Estimates for ideal, clean interfaces

tetragonal Y$_{2}$Ge$_{2}$O$_{7}$(001)/orthorhombic InOF(011) junction | ML-estimated r2SCAN+rVV10 | ideal work of separation 1.74 J m⁻²
orthorhombic Pd$_{3}$B(001)/orthorhombic Bi$_{2}$S$_{3}$(100) junction | ML-estimated r2SCAN+rVV10 (remark: this method failed a lab check: work of separation) | ideal work of separation 1.02 J m⁻²
tetragonal Mo$_{2}$B(001)/tetragonal CuAu(001) junction | ML-estimated r2SCAN+rVV10 | ideal work of separation 4.34 J m⁻²
hexagonal SrAg$_{5}$(0001)/orthorhombic CsCuO(110) junction | ML-estimated r2SCAN+rVV10 (remark: this method failed a lab check: work of separation) | ideal work of separation 0.39 J m⁻²
hexagonal WC(11$\bar{2}$0)/hexagonal Tc(10$\bar{1}$1) junction | ML-estimated r2SCAN+rVV10 | ideal work of separation 6.09 J m⁻²
I4/mcm Cr5B3(001) on Pnma GeSe(001) | ML-estimated r2SCAN+rVV10 (remark: this method failed a lab check: work of separation) | ideal work of separation 3.57 J m⁻²
tetragonal FePt(001)/tetragonal TlSe(100) junction | ML-estimated r2SCAN+rVV10 (remark: this method failed a lab check: work of separation) | ideal work of separation 2.03 J m⁻²
rhombohedral KTbS$_{2}$(0001)/orthorhombic Cs$_{2}$P$_{3}$(001) junction | ML-estimated r2SCAN+rVV10 | ideal work of separation 0.55 J m⁻²
tetragonal ScPO$_{4}$(100)/cubic K$_{2}$PdCl$_{6}$(111) junction | ML-estimated r2SCAN+rVV10 | ideal work of separation 0.51 J m⁻²
hexagonal PtSn(10$\bar{1}$0)/monoclinic Ni$_{3}$Sn$_{4}$(20$\bar{1}$) junction | ML-estimated r2SCAN+rVV10 | ideal work of separation 1.72 J m⁻²
orthorhombic CoB(210)/TaN(10$\bar{1}$1) (P$\bar{6}$m2) junction | ML-estimated r2SCAN+rVV10 | ideal work of separation 4.42 J m⁻²
P63/mmc Mg(0001) on Cmcm Pd3Te2(010) | ML-estimated r2SCAN+rVV10 | ideal work of separation 1.89 J m⁻²
hexagonal TaSi$_{2}$(10$\bar{1}$1)/trigonal Rb$_{2}$PtC$_{2}$(11$\bar{2}$0) junction | ML-estimated r2SCAN+rVV10 (remark: this method failed a lab check: work of separation) | ideal work of separation 1 J m⁻²
cubic VTc(100)/tetragonal SnO$_{2}$(100) junction | ML-estimated r2SCAN+rVV10 (remark: this method failed a lab check: work of separation) | ideal work of separation 3.92 J m⁻²
Fm-3m Al(110) on P63/mmc MnBi(10-10) | ML-estimated r2SCAN+rVV10 | ideal work of separation 1.13 J m⁻²
cubic La$_{2}$O$_{3}$(110)/tetragonal InGaP$_{2}$(100) [zincblende (110)] junction | ML-estimated r2SCAN+rVV10 | ideal work of separation 1.43 J m⁻²
Pnma MoO3(100) on Pnma Ba3GeO(010) | ML-estimated r2SCAN+rVV10 | ideal work of separation 2.69 J m⁻²
cubic Ir(100)/cubic YZn(100) junction | ML-estimated r2SCAN+rVV10 | ideal work of separation 4.99 J m⁻²
orthorhombic CsPbBr$_{3}$(010)/orthorhombic Rb$_{2}$PtS$_{2}$(001) junction | ML-estimated r2SCAN+rVV10 | ideal work of separation 0.52 J m⁻²
Pbcn FeAl3Si2(110) on P21 Te2O5(10-1) | ML-estimated r2SCAN+rVV10 (remark: this method failed a lab check: work of separation) | ideal work of separation 3.2 J m⁻²
tetragonal In(101)/hexagonal Os(0001) junction | ML-estimated r2SCAN+rVV10 | ideal work of separation 3 J m⁻²
P-3m1 PtS2(0001) on Cmcm CaPtO3(010) | ML-estimated r2SCAN+rVV10 | ideal work of separation 1 J m⁻²
tetragonal IrO$_{2}$(110)/orthorhombic CrSBr(001) junction | ML-estimated r2SCAN+rVV10 (remark: this method failed a lab check: work of separation) | ideal work of separation 0.34 J m⁻²
orthorhombic OsP$_{2}$(010)/hexagonal BN(0001) junction | ML-estimated r2SCAN+rVV10 | ideal work of separation 0.34 J m⁻²
Ir(001)/C-terminated W$_{2}$C(110) (ζ-Fe2N type) interface | ML-estimated r2SCAN+rVV10 (remark: this method has passed no lab check, and failed one on pairs that react) | ideal work of separation 4.47 J m⁻²
P21/c La2SiO5(100) on Pna21 ZnSiN2(010) | ML-estimated r2SCAN+rVV10 | ideal work of separation 1.57 J m⁻²
Pt(001)/HfO$_{2}$(111) (baddeleyite structure) interface | ML-estimated r2SCAN+rVV10 (remark: this method failed a lab check: a work of adhesion's change between two substrates) | ideal work of separation 1.3 J m⁻²
P4/nmm InBi(001) on Fm-3m InTe(100) | ML-estimated r2SCAN+rVV10 | ideal work of separation 0.4 J m⁻²
orthorhombic CrSBr(001)/hexagonal InN(10$\bar{1}$0) junction | ML-estimated r2SCAN+rVV10 | ideal work of separation 0.31 J m⁻²
cubic TlBr(110)/cubic Y$_{2}$Ti$_{2}$O$_{7}$(110) junction | ML-estimated r2SCAN+rVV10 | ideal work of separation 0.45 J m⁻²
monoclinic MoO$_{2}$(010)/cubic PrMg(100) junction | ML-estimated r2SCAN+rVV10 | ideal work of separation 3.43 J m⁻²
cubic MgSe(100)/cubic InSb(110) junction | ML-estimated r2SCAN+rVV10 | ideal work of separation 0.25 J m⁻²